Estimated by a model fitted to DFT

ML-r2SCAN+rVV10 predicts that a Pd3Sn(111) [Pm-3m]/SrMg2Bi2(0001) [P-3m1] junction (remark: this method failed a lab check: work of separation) has a work of separation of 1.43 J/m².
ML-r2SCAN+rVV10 gives a SmRh(100) [Pm-3m]/Mo2N(101) [I41/amd] junction a work of separation of 4.71 J/m².